Estimates, from a fitted model

For each compound: ML-estimated band gap [electron-volts]; ML-estimated enthalpy of formation from the elements [eV/atom]; ML-estimated optical dielectric constant
SrI1.2Cl0.8 is 5.85 -2.3 3.54
Ce1.94Nd0.06TeO2 is 2.10 -3.3 5.6
InGa6.3Al0.7As8 (F-43m, No. 216) is 1.37 -0.41 10.7
Cu8TiO6 is 1.85 -1.1 7.3
Co(NSiS)2 is 2.56 -0.8 5.4
K0.05Ag0.95GaSe2 is 1.81 -0.53 6.8
Ga2SnSiS6 is 2.45 -0.78 6.3
NaSbP2O6 is 3.97 -2.2 2.99
In0.93Ga1.07CdSe4 (I-4, No. 82) is 2.14 -0.71 6.5
Lu1.98Tm0.02Ru2O7 is 0.66 -2.5 6.8
In2Dy(PO4)3 is 4.78 -2.7 2.93
NaMgBiO3 is 3.03 -2.0 4.16
HfZnP2 is 1.08 -0.9 11.3
CsTaSO6 is 4.24 -2.3 3.06
Ba2NiIrO6 is 0.79 -2.0 6.4
Ru0.04Ti0.96O2 is 3.05 -3.2 6.4